# Neural-network predictions for materials that may not exist (not simulated directly)

[ML-r2SCAN+U shifted to the HSE06 gap] Li4CrW2AsO12 (space group P1): optical absorption coefficient for vertical transitions at a wavelength of 589 nm = 0.0 per μm